Estimates, from a fitted model

# ML-estimated Debye temperature [kelvins]; ML-estimated melting point [K]; ML-estimated bulk modulus B [GPa]
Ta5Cs3W3N2O20 = 319 1582 91
LuAlCu₄ = 313 1297 115
LuWC₂ [Amm2] = 434 2777 234
LaNi₂Si₂C = 443 1731 142
AlBiO₄ = 523 1499 198
Sn₀.₀₇TaSi₀.₉₃S₂ = 324 1568 96
AgAsNi = 225 1044 114
DyCo5NiGe6 [P6/mmm] = 433 1406 157
TlZnInSe₃ = 167 969 28.0
YbAgB4 = 493 2016 163
Ce₀.₂La₁.₈C₂.₉₃₁ = 331 1946 90
Ca4TeAs2 = 284 1829 45.3
Ba₂.₈Sr₀.₂Yb₂O₅Cl₂ = 279 1890 68
Zn2HgMoO6 = 275 1156 76
Ti₀.₈₆₇Fe₁.₂₆₃Al₀.₂Sb = 373 1482 127
SrIn(VO₄)₂ = 365 1484 67
Fe0.97Ru0.03Se0.963 [P4/nmm] = 205 1223 30.8
LiCrIn4As2 = 201 837 49.7
PtGe2P3 = 398 1181 126
Nb₀.₈₆Mo₀.₁₄B₂ = 844 3131 290
Mn₁.₈₃Nb₁.₁₇ = 400 1747 166
Mn₂Se = 274 1370 64
MoNbZr = 292 2186 165
ErZr₂ = 234 1731 70